Approximate values from a learned model for materials that may not exist (not simulated directly).

Compound	Space group	Case	Functional	Remark	(0/-) level relative to the valence band maximum [eV]
Pd(NO3)2	P21/c	O vacancy	ML-DD-RSH-CAM	further charges may be stable	4.41